Learned estimates of DFT results for known or invented materials (not simulated directly):

[ML-r²SCAN+rVV10] ML MoSSe (S side down) contacted by TiTe2: unrelaxed work of separation = 0.28 J/m²
[ML-r²SCAN with HSE06 band edges] ZnMg3S4 (space group P-43m, #215), point defect Al_Mg, optimal growth conditions for forming the defect (remark: further charges may be stable): formation energy with Fermi level in mid gap = -0.61 eV
[ML-DFT (r2SCAN)] In2Sc6H (space group Immm, #71), (011) facet: work function = 3.72 eV
[ML-r²SCAN+rVV10] NaCl-type LiH(100) on a cubic HfO2(111) substrate (remark: this method failed a lab check): work of separation = 0.81 J/m²
[ML-r²SCAN+rVV10] amorphous Hf0.63Lu0.32Si0.05O0.74N0.74 (remark: a learned potential made the glass): Young's modulus = 147 GPa
[ML-HSE06 on a learned potential's paths] MgGeAs2 (space group I-42d), Mg migration by the interstitial mechanism, charge: 2, path: the easiest: migration barrier = 0.45 eV
[an ML model of a dielectric-dependent hybrid + spin-orbit coupling] KTaO3/BiAl0.25Sc0.75O3 on LSAT(001) (remark: this method failed a lab check): electron barrier from the first layer into the second = 0.70 eV
[ML-DFT (r2SCAN)] Al2Mg (space group Cmmm, #65), (311) facet: work function = 3.89 eV
[ML-r²SCAN+rVV10] Ba8SeS7 (space group Pm-3m, #221), (111) facet, from the bulk band edges: ionization energy = 4.68 eV
[an ML model of the study of a defect (r²SCAN, against HSE06's band edges, with one trapped carrier's self-interaction removed)] AlZnPS (space group P3m1, #156), point defect Ga_Zn (remark: further charges may be stable): defect's formation energy in mid-gap, under the growth that favours it = 0.08 eV
[ML-r²SCAN+rVV10] orthorhombic V2B3(010) on a hexagonal AlN(0001)A substrate, lattice match 3 (remark: this method failed a lab check): work of separation = 4.25 J/m²
[ML-DFT (r2SCAN)] AlCr on amorphous ZrO2 (remark: a learned potential made the glass; this method failed a lab check): effective work function = 3.65 eV
[ML-DFT (r2SCAN)] Os2TaSc (space group Fm-3m, #225), (110) facet: work function = 4.48 eV
[ML-DFT (r2SCAN)] Sn4PtNi (space group P4/mmm, #123), (001) facet: work function = 4.39 eV
[ML-DFT (r2SCAN)] IrZrSi (space group Pnma, #62), (001) facet: surface energy = 2.53 J/m²
[ML-hybrid DFT (HSE06)] MgScSeI3 (space group P3m1, #156): estimated band gap = 2.54 eV